Machine-learning estimates, not calculations

crystal, method, remark, work of separation [J/m²]
cubic Ir(110)/trigonal GaPO4(10-12) junction, ML-predicted r2SCAN+rVV10, this method failed a lab check: work of separation, 1.9
orthorhombic MgB7(010)/cubic MgAl2O4(110) junction, ML-predicted r2SCAN+rVV10, -, 2